Q: What does ML-r2SCAN+U give for CrTiV2O6 (chromium titanium vanadium oxide) in R3, No. 146?
A: The estimated bandgap energy is 0.84 eV.

Task: estimate the ML-DFT (r2SCAN) result for the (010) surface plane of Mg2PaN3 (magnesium protactinium nitride) in Fddd, No. 70.
Answer: VBM depth below vacuum 3.76 eV

Q: What does ML-DFT (r2SCAN) give for glassy LaTiGeTaOx (La:Ti:Ge:Ta = 50:38:7:5) (remark: a learned potential made the glass)?
A: The εs is 22.7.

Task: estimate the ML-r2SCAN with hybrid band edges result for the SiGe–amorphous Ga0.8Si0.2O1.16N0.29 interface (remark: a learned potential made the glass; this method failed a lab check).
Answer: conduction band offset (CBO, barrier for electrons) 0.19 eV

Q: What does ML-r2SCAN+rVV10 give for ordered K2Te0.5Se0.5 in P4/mmm, No. 123?
A: The estimated bandgap energy is 2.44 eV.

Q: What does ML-DD-RSH-CAM give for C on Bi's site in Bi2Si3O9 in P63/m (remark: further charges may be stable)?
A: The (0/−1) CTL above the VBM is 3.63 eV.

Q: What does ML-r2SCAN+rVV10 give for the orthorhombic BaI2(100)/anti-Ruddlesden–Popper Ca4Bi2O(001) interface, coincidence cell 2 (remark: this method failed a lab check)?
A: The separation work is 0.32 J/m2.

Task: estimate the ML-r2SCAN+rVV10, averaged at 300 K result for CdZrBr6 (cadmium zirconium bromide) in P-31c, No. 163.
Answer: avg. mh* 3.19 m0